Surrogate-model predictions

| Formula | System | Theory | Result |
|---|---|---|---|
| β-Ga2O3 | nearest-neighbour pair of a single Se atom replacing O and one Y atom in place of a host Ga atom | estimated HSE06 | pair binding energy (Se_O(+2) + Y_Ga(0) → Se_O–Y_Ga(+2)) 0.02 eV |
| θ-Al2O3 | Mn at a site normally held by Al immediately neighbouring Nb substituting for Al | estimated HSE06 | E_B (neutral) 2.05 eV |
| hexagonal La2O3 | Sn at a La site next to Zn replacing a La atom | ML-predicted HSE06 | energy gain upon Sn_La(+1) + Zn_La(0) → Sn_La–Zn_La(+1) 0.41 eV |
| polar orthorhombic HfO2 | Ta on Hf's site next to interstitial Co | estimated HSE06 | fixed-charge binding energy (q = -6) 0.55 eV |